ML estimates for known or invented materials:

Q: What does an ML model of the study of adsorption in HSE06+D4 (starting from r²SCAN's structures) give for the (101) surface plane of SnPbSe₂ (tin lead selenide) in I4₁/amd?
A: The energy of adsorption of H₂O from the D4-corrected HSE06 hybrid functional is -0.3 eV.

Task: estimate the ML-BEEF-vdW, on RPBE's structures result for the (112̄0) surface plane of Ti₂Hf₃Mo₄ intermetallic in P3̄m1.
Answer: CO adsorption energy (BEEF-vdW) -2.6 eV

Q: What does ML-RPBE give for the (213̄1) surface plane of KLi₆RhO₆ (potassium lithium rhodium oxide) in R3̄m?
A: The OH adsorption energy (RPBE) is 0.4 eV.

Q: What does an ML model of the study of adsorption in HSE06 (starting from r²SCAN's structures) give for the (110) surface plane of Sn₂FeGe (tin iron germanide) in Fm3̄m?
A: The hybrid-DFT (HSE06) adsorption energy for *H is -0.1 eV.